1. Sr4Zn4In7GaAg7Sn (space group P-3m1): ML-DFT-r2SCAN bulk modulus 55 GPa